Estimates, from a fitted model

ML-estimated low-frequency dielectric constant:
tetragonal Gd₂Hf₂O₅S₂ (I4/mmm): 21.5
Mn₁₀Si₃O₁₆: 10.6
Ta11Fe7S38: 26.5
DyCu₄B₃O₁₀: 8.7
strontium calcium tantalum oxide Sr₂Ca₃Ta₄O₁₅: 34.6
lead tin titanium oxide PbSn₀.₈Ti₀.₂O₃: 131
BaWF6: 8.2
H₉W₃N₅O₆: 6.9